Estimates for ideal, clean interfaces

[estimated r2SCAN+rVV10] Nb3Au (100) with a NiSi (001) overlayer: work of separation (WoS) = 4.21 J/m²
[estimated r2SCAN+rVV10] Fm-3m TiC(100) on Fd-3m YPt2(100): work of separation (WoS) = 2.34 J/m²
[estimated r2SCAN+rVV10] P42/mnm MoO2(100) on Cmce KO(111) (remark: this method failed a lab check: work of separation): work of separation (WoS) = 0.7 J/m²
[estimated r2SCAN+rVV10] P4mm BaTiO3(100) on Pnma LaAsTe(001): work of separation (WoS) = 1.47 J/m²
[estimated r2SCAN+rVV10] NiS (11-20) with a Ti3AlC2 (0001) overlayer: work of separation (WoS) = 4.11 J/m²
[estimated r2SCAN+rVV10] Amm2 BaTiO3(010) on P-3m1 SrMg2As2(0001): work of separation (WoS) = 1 J/m²
[estimated r2SCAN+rVV10] BaAg2 (011) with a HfSi2 (021) overlayer: work of separation (WoS) = 1.5 J/m²
[estimated r2SCAN+rVV10] Co2FeAl (100) with a GdSb (100) overlayer: work of separation (WoS) = 2.64 J/m²
[estimated r2SCAN+rVV10] IrGe4 (0001) with a V3Sb (111) overlayer: work of separation (WoS) = 3.77 J/m²
[estimated r2SCAN+rVV10] TaIr3 (110) with a Cu6Sn5 (110) overlayer: work of separation (WoS) = 4.05 J/m²
[estimated r2SCAN+rVV10] NdS (100) with a BaNb4O6 (001) overlayer: work of separation (WoS) = 2.14 J/m²
[estimated r2SCAN+rVV10] NbSi2 (0001)/Sc (0001) interface (remark: this method has passed no lab check, and failed one on pairs that react): interfacial cleavage energy = 3.79 J/m²
[estimated r2SCAN+rVV10] Pm-3m NdHg(111) on P-3m1 BaMg2Sb2(0001) (remark: this method failed a lab check: work of separation): work of separation (WoS) = 1.24 J/m²
[estimated r2SCAN+rVV10] I4/mcm Ta2Si(211) on Fm-3m Au(111): work of separation (WoS) = 3.31 J/m²
[estimated r2SCAN+rVV10] CsICl2 (12-32) with a Si3Ge (210) [diamond structure (310)] overlayer: work of separation (WoS) = 0.78 J/m²
[estimated r2SCAN+rVV10] ScSi (010) with a TbMg (111) overlayer: work of separation (WoS) = 1.84 J/m²
[estimated r2SCAN+rVV10] Aem2 Ta3S2(010) on P42/mnm TaO2(100): work of separation (WoS) = 0.49 J/m²
[estimated r2SCAN+rVV10] P6/mmm BaAg5(10-10) on Cmcm CrB(010): work of separation (WoS) = 1.99 J/m²
[estimated r2SCAN+rVV10] Cu3NbS4 (110) with a PrPt2 (110) overlayer (remark: this method failed a lab check: work of separation): work of separation (WoS) = 1.79 J/m²
[estimated r2SCAN+rVV10] Ni2Si (210)/La (001) interface (remark: this method has passed no lab check, and failed one on pairs that react): interfacial cleavage energy = 2.9 J/m²
[estimated r2SCAN+rVV10] Sm2O2Se (01-11) with a tetragonal MoO2 (100) overlayer (remark: this method failed a lab check: work of separation): work of separation (WoS) = 0.9 J/m²
[estimated r2SCAN+rVV10] Y2Ti2O7 (100) with a NbSe3 (001) overlayer (remark: this method failed a lab check: work of separation): work of separation (WoS) = 0.57 J/m²
[estimated r2SCAN+rVV10] BaMgF4 (010) with a Nb3Pt (110) overlayer (remark: this method failed a lab check: work of separation): work of separation (WoS) = 1.15 J/m²
[estimated r2SCAN+rVV10] SnO2 (110) with a MgAg (110) overlayer (remark: this method failed a lab check: work of separation): work of separation (WoS) = 1.96 J/m²
[estimated r2SCAN+rVV10] MnF2 (101) with a ScAlO3 (110) overlayer: work of separation (WoS) = 1.32 J/m²
[estimated r2SCAN+rVV10] Th (100) with a Ta2N (11-2-1) overlayer: work of separation (WoS) = 3 J/m²
[estimated r2SCAN+rVV10] TiSi2 (111) (Fddd) with a TmAu (100) overlayer: work of separation (WoS) = 2.95 J/m²
[estimated r2SCAN+rVV10] BAs (111)A with an Ac2O3 (0001) overlayer: work of separation (WoS) = 1.58 J/m²
[estimated r2SCAN+rVV10] Ni (110) with a Ni2Si (100) overlayer: work of separation (WoS) = 4.66 J/m²
[estimated r2SCAN+rVV10] Cmcm Pd3S(001) on Pnma IrSi(011): work of separation (WoS) = 2.6 J/m²
[estimated r2SCAN+rVV10] CaO (100) with an AlTi4N3 (0001) overlayer (remark: this method failed a lab check: work of separation): work of separation (WoS) = 0.94 J/m²
[estimated r2SCAN+rVV10] Ag2BaGeS4 (001) with a tetragonal MoO2 (001) overlayer (remark: this method failed a lab check: work of separation): work of separation (WoS) = 0.93 J/m²